{"formula": "hafnium dihydride/zinc telluride (001) contact", "xc": "ML-r²SCAN", "interface energy [J m⁻²]": 0.85}
{"formula": "PbMgGeS4", "sg": "I-4", "case": "neutral S vacancy (VS), S-rich growth conditions", "xc": "ML-r²SCAN", "E_f [eV]": 1.77}
{"formula": "a-HfO2–Nb2O5–Al2O3 (78.8 mol% HfO2, 16.4 mol% Nb2O5, 4.8 mol% Al2O3)", "xc": "ML-r2SCAN+rVV10", "remark": "a learned potential made the glass", "density [g/cc]": 7.62}
{"formula": "Fe2HfO5", "sg": "P4_2/mbc", "case": "(101) surface plane", "xc": "ML-r²SCAN", "E_surf [J m⁻²]": 0.96}
{"formula": "Pb16Ti15TcO48", "sg": "I4mm", "xc": "ML-r2SCAN+U", "bulk elastic modulus [GPa]": 75}
{"formula": "Y(0001) on La2SiO5(−101) (X1 oxyorthosilicate structure)", "xc": "ML-r2SCAN+rVV10", "remark": "this method failed a lab check", "ideal work of separation (W_sep) [J m⁻²]": 1.47}
{"formula": "C13H11BrO2", "sg": "P2_1", "xc": "ML-HSE", "predicted band gap [eV]": 3.89}
{"formula": "SnGeTe2", "sg": "R3m", "case": "interstitial H", "xc": "ML-DD-RSH-CAM", "remark": "further charges may be stable", "(1−/0) charge transition level above the VBM [eV]": 0.00}